Surrogate-model predictions

4H-SiC, complex of an oxygen interstitial defect and carbon-site tellurium by surrogate HSE06 => pairing energy for ($\mathrm{Te_{C}}$-$\mathrm{O_{i}}$) (q = +2) from $\mathrm{Te_{C}}$ (q = +2) + $\mathrm{O_{i}}$ (q = 0) (> 0 is attractive) 0.11 eV
corundum (Al$_{2}$O$_{3}$), complex of a carbon interstitial defect and aluminum-site beryllium by ML-HSE06 => pairing energy for neutral defects (> 0 is attractive) 4.33 eV